K3Sb2(NO3)2F7 [C2/m, no. 12]; ML-DFT-r2SCAN; estimated gap slope with log volume 1.4 eV
Si10H7FN2O2 [P21, no. 4]; ML-r²SCAN+rVV10; estimated gap slope with log volume 1.9 eV
LaBS3 [Pna21]; ML-DFT-r2SCAN; estimated gap slope with log volume 0.1 eV
CuAlSiTe4 [Pc, no. 7]; ML-r²SCAN+rVV10; estimated gap slope with log volume 2.6 eV
Rb3FrBe2F8 [P-3m1, no. 164]; ML-DFT-r2SCAN; estimated gap slope with log volume -4.6 eV
MgAl2SiN4 [I-42m]; ML-DFT-r2SCAN; estimated gap slope with log volume -0.7 eV
CaSnSe2 [I41/amd, no. 141]; ML-r²SCAN+rVV10; estimated gap slope with log volume 3.2 eV